Within ML-r²SCAN, Pt3Nb13 (P-6m2) is found to have a G-modulus of 73 GPa.

Within ML-LDA, TaNiRh<sub>2</sub> (I4/mmm, #139) is found to have a G-modulus of 130 GPa.

Rb2AgVSe4 (Fddd) was studied in ML-r²SCAN, where its G-modulus equals 7.2 GPa.

Mg<sub>3</sub>Ga<sub>2</sub> (P4<sub>2</sub>/mnm, #136) was studied in ML-r²SCAN, where its G-modulus equals 22.2 GPa.

Within ML-r²SCAN, La<sub>14</sub>Y<sub>3</sub>Co<sub>2</sub>Ru<sub>3</sub> (R3m, #160) is found to have a G-modulus of 13.5 GPa.

C<sub>18</sub>H<sub>12</sub>N<sub>2</sub>S<sub>2</sub> (C2, #5) was studied in ML-r2SCAN+rVV10, where its G-modulus equals 5.1 GPa.

Within ML-r²SCAN, Ba<sub>3</sub>PdAs<sub>2</sub> (R-3m, #166) is found to have a G-modulus of 16.1 GPa.

Rh<sub>5</sub>AuAl<sub>4</sub> (P4/mmm, #123) was studied in ML-r²SCAN, where its G-modulus equals 97 GPa.

La<sub>4</sub>YIn<sub>3</sub> (I4/mcm, #140) was studied in ML-r²SCAN, where its G-modulus equals 20.3 GPa.

Ba<sub>3</sub>GeS<sub>5</sub> (P4/ncc, #130) was studied in ML-r2SCAN+rVV10, where its G-modulus equals 24.1 GPa.

Within ML-r²SCAN, Li<sub>2</sub>PtH<sub>4</sub> (R3, #146) is found to have a G-modulus of 16.9 GPa.

Cu<sub>2</sub>CdO<sub>4</sub> (Fm-3, #202) was studied in ML-r2SCAN+U, where its G-modulus equals 52 GPa.

Within ML-r²SCAN, Mg<sub>2</sub>TaTiAlZn<sub>4</sub>O<sub>12</sub> (P-1, #2) is found to have a G-modulus of 75 GPa.

Within ML-r2SCAN+rVV10, Au<sub>22</sub>Cd<sub>17</sub>S<sub>8</sub> (P-4m2, #115) is found to have a G-modulus of 19.3 GPa.

Within ML-r2SCAN+rVV10, SnMo2W4S15 (P21/m) is found to have a G-modulus of 30.1 GPa.

Ti<sub>5</sub>AlRu<sub>2</sub> (I4/mmm, #139) was studied in ML-r²SCAN, where its G-modulus equals 78 GPa.

Ba<sub>2</sub>IrO<sub>5</sub> (Pnma, #62) was studied in ML-r²SCAN, where its G-modulus equals 44.8 GPa.

Within ML-r²SCAN, Ca<sub>3</sub>Mg<sub>2</sub>Cu (Cmcm, #63) is found to have a G-modulus of 13.4 GPa.

AlVW<sub>2</sub>O<sub>10</sub> (P2<sub>1</sub>, #4) was studied in ML-r2SCAN+rVV10, where its G-modulus equals 44.1 GPa.

Within ML-r²SCAN, KGeTaO<sub>5</sub> (C2/c, #15) is found to have a G-modulus of 50 GPa.

Within ML-r2SCAN+rVV10, CdGeAs2 (R-3m) is found to have a G-modulus of 30.2 GPa.

Gd3Au4 (R-3) was studied in ML-r²SCAN, where its G-modulus equals 21.8 GPa.

Within ML-r²SCAN, MgTiWO6 (P-31c) is found to have a G-modulus of 76 GPa.

Within ML-r²SCAN, Y2ZrTlInS7 (Pnma) is found to have a G-modulus of 26.6 GPa.

Within ML-r²SCAN, Sr<sub>3</sub>LaAl<sub>8</sub>Sn<sub>36</sub> (P4/mmm, #123) is found to have a G-modulus of 16.2 GPa.

SbVO<sub>5</sub> (P4, #75) was studied in ML-r2SCAN+rVV10, where its G-modulus equals 50 GPa.

Within ML-r2SCAN+rVV10, Sr<sub>6</sub>Zn<sub>2</sub>SeO<sub>7</sub> (Pc, #7) is found to have a G-modulus of 43.4 GPa.

Within ML-r2SCAN+rVV10, SnSb2O7 (P21/c) is found to have a G-modulus of 92 GPa.

Within ML-r²SCAN, Lu<sub>3</sub>Sc<sub>2</sub>Ti<sub>5</sub>Ag<sub>5</sub>S<sub>20</sub> (C2/c, #15) is found to have a G-modulus of 22.8 GPa.

C<sub>22</sub>H<sub>24</sub>O<sub>2</sub> (P-1, #2) was studied in ML-r2SCAN+rVV10, where its G-modulus equals 5.4 GPa.

Within ML-r2SCAN+rVV10, Cs<sub>2</sub>Rb<sub>2</sub>HgS<sub>2</sub> (R-3m, #166) is found to have a G-modulus of 5.8 GPa.

Heusler Co<sub>2</sub>TiGe was studied in ML-r²SCAN, where its G-modulus equals 103 GPa.